ML estimates for known or invented materials.

According to ML-DFT-r2SCAN, crystalline Hf3WN4 on amorphous Al2O3 (remark: a learned potential made the glass; this method failed a lab check) has a metal gate effective work function of 4.87 eV. At the ML-DFT-r2SCAN level, crystalline RuOs on amorphous ZrO2 (remark: a learned potential made the glass; this method failed a lab check) shows a metal gate effective work function of 4.59 eV. At the ML-DFT-r2SCAN level, the interface between PbTa and a-SiO₂ (remark: a learned potential made the glass; this method failed a lab check) shows a metal gate effective work function of 4.12 eV. At the ML-DFT-r2SCAN level, the interface between GeTc and a-HfSiO₄, interfacial oxygen 2 nm⁻² (remark: a learned potential made the glass; this method failed a lab check) shows a metal gate effective work function of 4.93 eV. At the ML-DFT-r2SCAN level, Hf3Co on amorphous SiO2 (remark: a learned potential made the glass; this method failed a lab check) shows a metal gate effective work function of 3.65 eV. According to ML-DFT-r2SCAN, the interface between Hf₃W and a-HfSiO₄ (remark: a learned potential made the glass; this method failed a lab check) has a metal gate effective work function of 3.91 eV. According to ML-DFT-r2SCAN, the interface between Ni₃Hf and a-HfO₂ (remark: a learned potential made the glass; this method failed a lab check) has a metal gate effective work function of 3.94 eV. According to ML-DFT-r2SCAN, the interface between crystalline W₃ZnN₄ and a-ZrO₂, interfacial oxygen 7 nm⁻² (remark: a learned potential made the glass; this method failed a lab check) has a metal gate effective work function of 4.96 eV. According to ML-DFT-r2SCAN, Zn on amorphous SiO2 (remark: a learned potential made the glass; this method failed a lab check) has a metal gate effective work function of 4.08 eV. At the ML-DFT-r2SCAN level, the interface between W₃Cd and a-Al₂O₃ (remark: a learned potential made the glass; this method failed a lab check) shows a metal gate effective work function of 4.03 eV. According to ML-DFT-r2SCAN, Cd3Ca on amorphous ZrO2 (remark: a learned potential made the glass; this method failed a lab check) has a metal gate effective work function of 3.56 eV. According to ML-DFT-r2SCAN, the interface between Os₃Ru and a-HfO₂ (remark: a learned potential made the glass; this method failed a lab check) has a metal gate effective work function of 4.38 eV. At the ML-DFT-r2SCAN level, the interface between RePt and a-HfO₂ (remark: a learned potential made the glass; this method failed a lab check) shows a metal gate effective work function of 4.64 eV. At the ML-DFT-r2SCAN level, the interface between CrRh and a-HfSiO₄ (remark: a learned potential made the glass; this method failed a lab check) shows a metal gate effective work function of 4.57 eV. According to ML-DFT-r2SCAN, the interface between crystalline Zr₃ScN₄ and a-HfO₂ (remark: a learned potential made the glass; this method failed a lab check) has a metal gate effective work function of 3.40 eV. According to ML-DFT-r2SCAN, the interface between crystalline TaZrN₂ and a-Al₂O₃ (remark: a learned potential made the glass; this method failed a lab check) has a metal gate effective work function of 4.53 eV. According to ML-DFT-r2SCAN, the interface between crystalline MoOs and a-HfO₂, interfacial oxygen 2 nm⁻² (remark: a learned potential made the glass; this method failed a lab check) has a metal gate effective work function of 4.45 eV. At the ML-DFT-r2SCAN level, the interface between crystalline TiZrN₂ and a-Al₂O₃ (remark: a learned potential made the glass; this method failed a lab check) shows a metal gate effective work function of 3.21 eV. At the ML-DFT-r2SCAN level, the interface between crystalline MoC and a-HfSiO₄ (remark: a learned potential made the glass; this method failed a lab check) shows a metal gate effective work function of 4.45 eV. According to ML-DFT-r2SCAN, the interface between ReBe and a-Al₂O₃ (remark: a learned potential made the glass; this method failed a lab check) has a metal gate effective work function of 3.95 eV. According to ML-DFT-r2SCAN, the interface between TiY and a-ZrO₂, interfacial oxygen 4.5 nm⁻² (remark: a learned potential made the glass; this method failed a lab check) has a metal gate effective work function of 3.49 eV. According to ML-DFT-r2SCAN, InZr on amorphous ZrO2 (remark: a learned potential made the glass; this method failed a lab check) has a metal gate effective work function of 3.77 eV. According to ML-DFT-r2SCAN, the interface between crystalline NbScC₂ and a-HfO₂ (remark: a learned potential made the glass; this method failed a lab check) has a metal gate effective work function of 4.36 eV. At the ML-DFT-r2SCAN level, largely disordered LuZr on amorphous ZrO2 (remark: a learned potential made the glass; this method failed a lab check) shows a metal gate effective work function of 3.53 eV.